Values estimated by a neural network for real and hypothetical materials:

ML-r2SCAN run on P in Al at 550 K finished: intergranular segregation free energy = -0.59 eV
ML-r2SCAN run on Ru(Pd) alloy at 450 K finished: intergranular segregation free energy = -0.39 eV
ML-r2SCAN run on Al(V) alloy at 700 K finished: intergranular segregation free energy = -0.22 eV
ML-r2SCAN run on Cu(N) alloy at 800 K finished: intergranular segregation free energy = -0.57 eV